Machine-learning estimates for known or invented materials (not simulated directly)

When the ZnO (000-1)/Pd3B interface is calculated with ML-DFT (r2SCAN), the γ_int is 1.19 J/m2.
We ran ML-r2SCAN+rVV10 on amorphous Zr4Te59Se37 (remark: a learned potential made the glass) and found that its Young's modulus E is 18.1 GPa.
We ran ML-HSE06 on a learned potential's paths on chlorine vacancy hopping in Cd5Cl11Tl [No. 63] (ion charge: -1, path: the easiest) and found that its migration barrier is 0.68 eV.
When a film of tetragonal AlGaAs2 (100) [zincblende (110)] on orthorhombic InGaN2 (010) [wurtzite (10-10)] is calculated with ML-r2SCAN+rVV10 (remark: this method failed a lab check), the interfacial work of separation is 1.82 J/m2.
When Ba2Mo3O10 [No. 12] is calculated with ML-r2SCAN+U (remark: without LO-TO splitting), the highest phonon wavenumber at q = 0 (without LO–TO splitting) is 860 cm^-1.
When Y3PtGa3Sn2 [P-62m] is calculated with ML-DFT (r2SCAN), the estimated Eg is 0.00 eV.
We ran ML-r2SCAN+rVV10 with HSE06 band edges on the TiN (110)/monolayer MoSSe (S side down) junction (remark: this method failed a lab check) and found that its electron Schottky barrier is 0.31 eV.
We ran ML-r2SCAN+D3 on non-crystalline S32Se30Ge28Si10 (remark: a learned potential made the glass) and found that its energy of formation is -0.30 eV per atom.